Surrogate-model predictions

P6/mmm YCu5(0001) on Imm2 Cu2SnTe3(010) was studied in ML-r²SCAN+rVV10, where its work per unit area to separate the interface into two free surfaces equals 1.63 J/m².
Sn(100) on NbSi2(11−21) (C40 structure) was studied in ML-r²SCAN+rVV10 (remark: this method has passed no lab check, and failed one on pairs that react), where its reversible work per unit area to separate the interface into two free surfaces equals 1.76 J/m².
the orthorhombic Ag2O3(110)/rhombohedral CaSnO3(10-14) interface was studied in ML-r²SCAN+rVV10, where its work per unit area to separate the interface into two free surfaces equals 1.61 J/m².
Within ML-r²SCAN+rVV10, Cmcm CrB(010) on Pbam Ca2SnO4(111) (remark: this method failed a lab check: work of separation) is found to have a work per unit area to separate the interface into two free surfaces of 2.05 J/m².